(101) intermetallic ZrTiSn surface (space group #129)
functional: an ML model of the study of adsorption in HSE06+D4 (starting from r2SCAN's structures)
energy of adsorption of CH₃ from the D4-corrected HSE06 hybrid functional: -0.6 eV